Li2PtF6 (C2/c) | ML-r2SCAN+rVV10 | bulk modulus 48.9 GPa
amorphous titanium-cobalt-boron-phosphorus (59 at.% Ti, 29 at.% Co, 7 at.% B and 5 at.% P) | ML-r2SCAN (remark: a learned potential made the glass) | per-atom formation energy -0.27 eV/atom
RbNaPtF6 (P21212) | ML-r2SCAN | static relative permittivity 4.95
AuCrO2 (P21/c) | ML-r2SCAN+U | shear modulus 59 GPa